MgCdSe2 (R-3m)
functional: ML-r²SCAN shifted to the HSE06 gap
birefringence at 589 nm: 0.035